Machine-learning estimates, not calculations

Crystal  Symmetry  Case  Method  Result
HfO$_{2}$  #29  Mg-Fe pair ($\mathrm{Mg_{Hf}}$–$\mathrm{Fe_{i}}$)  ML-estimated DFT-HSE06  complex binding energy ($\mathrm{Mg_{Hf}}^{2-}$ + $\mathrm{Fe_{i}}^{2-}$ -> ($\mathrm{Mg_{Hf}}$-$\mathrm{Fe_{i}}$)$^{4-}$, positive = bound) -0.16 eV
θ-Al2O3  C2/m  Ga on Al's site next to Li on Al's site  ML-predicted DFT-HSE06  complex binding energy ($\mathrm{Ga_{Al}}^{0}$ + $\mathrm{Li_{Al}}^{-}$ -> ($\mathrm{Ga_{Al}}$-$\mathrm{Li_{Al}}$)$^{-}$, positive = bound) -0.02 eV
3C-SiC  #216  $\mathrm{Va_{Si}}$-mediated $\mathrm{Hf_{Si}}$ diffusion, 2+ charge state  estimated DFT-r2SCAN  migration barrier 5.98 eV